Surrogate-model predictions for possibly hypothetical materials (not simulated directly):

ML-HSE06 hybrid DFT run on orthorhombic sodium monophosphide (#19), substitutional Pt on the P site (remark: further charges may be stable) finished: (+/0) donor level above the valence band = 0.39 eV
ML-r²SCAN+rVV10 with HSE06 band edges run on tetragonal CaAl₂Te₄ (#125), substitutional Ru on the Al site (remark: further charges may be stable) finished: (+/0) donor level above the valence band = 0.57 eV
ML-r²SCAN+rVV10 with HSE06 band edges run on trigonal Al₆Bi₄Te₅Se₁₀ (#157), Se antisite on the Al site (remark: further charges may be stable) finished: (+/0) donor level above the valence band = 0.38 eV
ML-HSE06 hybrid DFT run on AlV2GaO8 (P21/c), Cl on O's site (remark: further charges may be stable) finished: (+/0) donor level above the valence band = 2.50 eV
ML-r²SCAN with HSE06 band edges run on monoclinic Sr₂In₂O₅ (#12), substitutional Sn on the In site (remark: further charges may be stable) finished: (+/0) donor level above the valence band = 3.02 eV
ML-r²SCAN with HSE06 band edges run on triclinic C₃H₁₄FGe₂InN₂O₇ (#2), H self-interstitial (remark: further charges may be stable) finished: (+/0) donor level above the valence band = 4.00 eV
ML-r²SCAN+rVV10 with HSE06 band edges run on Ba2CaAl2P4 (C2/m), La on Ca's site (remark: further charges may be stable) finished: (+/0) donor level above the valence band = 0.98 eV
ML-HSE06 hybrid DFT run on rhombohedral SrHfN₂ (#166), substitutional La on the Hf site (remark: further charges may be stable) finished: (+/0) donor level above the valence band = 0.01 eV
ML-r²SCAN with HSE06 band edges run on cubic ordered In₀.₂₅Al₀.₇₅As (#215), As antisite on the Al site (remark: further charges may be stable) finished: (+/0) donor level above the valence band = 1.02 eV
ML-HSE06 hybrid DFT run on orthorhombic potassium hydrogen cyanamide (#19), missing N atom (remark: further charges may be stable) finished: (+/0) donor level above the valence band = 3.41 eV
ML-HSE06 hybrid DFT run on trigonal YAl₄In₂GaN₈ (#156), N self-interstitial (remark: further charges may be stable) finished: (+/0) donor level above the valence band = 1.30 eV
ML-DD-RSH-CAM run on monoclinic magnesium ultraphosphate (#14), missing O atom (remark: further charges may be stable) finished: (+/0) donor level above the valence band = 4.18 eV
ML-r²SCAN with HSE06 band edges run on half-Heusler TaRuSb, substitutional N on the Sb site (remark: further charges may be stable) finished: (+/0) donor level above the valence band = 0.28 eV
ML-r²SCAN with HSE06 band edges run on orthorhombic magnesium molybdate (#63), Mo antisite on the Mg site (remark: further charges may be stable) finished: (+/0) donor level above the valence band = 4.25 eV
ML-r²SCAN with HSE06 band edges run on tetragonal Zn₃BeSe₄ (#121), substitutional vanadium on the Be site (remark: further charges may be stable) finished: (+/0) donor level above the valence band = 1.56 eV
ML-HSE06 hybrid DFT run on tetragonal AgCuCdGeSe₄ (#82), substitutional Al on the Cd site (remark: further charges may be stable) finished: (+/0) donor level above the valence band = 0.78 eV
ML-DD-RSH-CAM run on rhombohedral BiSbTe₃ (#160), interstitial H (remark: further charges may be stable) finished: (+/0) donor level above the valence band = 0.52 eV
ML-r²SCAN with HSE06 band edges run on monoclinic Cr₂VS₄ (#8), Cr antisite on the S site (remark: further charges may be stable) finished: (+/0) donor level above the valence band = 0.74 eV
ML-DD-RSH-CAM run on monoclinic Be₂Ge₂As₃P (#5), substitutional Pm on the Ge site (remark: further charges may be stable; 4f levels left out) finished: (+/0) donor level above the valence band = 0.01 eV
ML-HSE06 hybrid DFT run on Ag2InAlO4 (P-3m1), interstitial H (remark: further charges may be stable) finished: (+/0) donor level above the valence band = 1.97 eV
ML-HSE06 hybrid DFT run on MgSeO4 (Pnma), O vacancy (remark: further charges may be stable) finished: (+/0) donor level above the valence band = 1.31 eV
ML-HSE06 hybrid DFT run on monoclinic tantalum pentoxide (#15), substitutional Mo on the Ta site (remark: further charges may be stable) finished: (+/0) donor level above the valence band = 2.89 eV
ML-HSE06 hybrid DFT run on Ag2Rh2TiS6 (P3m1), interstitial S (remark: further charges may be stable) finished: (+/0) donor level above the valence band = 0.46 eV
ML-r²SCAN+rVV10 with HSE06 band edges run on tetragonal cadmium tin phosphide (#122), substitutional In on the Cd site (remark: further charges may be stable) finished: (+/0) donor level above the valence band = 1.18 eV